Estimates, from a fitted model

Columns: ML-estimated fusion temperature [K]; ML-estimated Debye temperature [kelvin]; ML-estimated thermal conductivity [W/(m K)]; ML-estimated highest zone-center phonon frequency [cm-1]
SrIr5 is 2205, 275, 19, 223
Bi2Rh3OSe is 1213, 203, 4.6, 412
CsAs2O6 is 1087, 317, 2.7, 969
Dy26Ru8Si9 is 1510, 233, 1.3, 294
Ba0.59Sr0.41Cl2 is 1124, 215, 1.1, 205
Mn8Pd is 1461, 390, 12, 282
AuAl3 is 1076, 322, 49, 331
Nb3Si2 is 2726, 518, 25, 471